Predictions of a model fitted to DFT for known or invented materials.

Compound	Symmetry	Case	Functional	Result
Ga$_3$FePd$_2$Pt$_6$	Fm$\bar{3}$m	-	ML-r2SCAN	ε″ (interband, 1.5 eV) 30.8
Bi$_2$CrS$_4$	P2$_1$/m	-	ML-r2SCAN+rVV10	elastic modulus c$_{44}$ 12.8 GPa
ordered CeSi$_{0.5}$Sn$_{0.5}$	P6$_3$/mmc	-	ML-r2SCAN	largest principal plasma frequency 1.98 eV
P4/mmm MnAl(101) on R-3m Ba3As2O8(01-15)	-	-	ML-r2SCAN+rVV10	minimum interfacial distance 1.89 Å
CrSiTeO6	P312	-	ML-r2SCAN	electron polaron effective mass 1.67 m₀
Rb$_4$SrU$_3$O$_{12}$	Im$\bar{3}$m	-	ML-r2SCAN	ρ 6.63 g/cm³
Ca$_3$FeSbO$_7$	I4mm	300 K	ML-r2SCAN+U	median phonon scattering time for heat-carrying modes 1.62 ps
ErGa$_4$Ag	F$\bar{4}$3m	-	ML-r2SCAN	electronic DOS g(E$_F$) 0.311 per eV per atom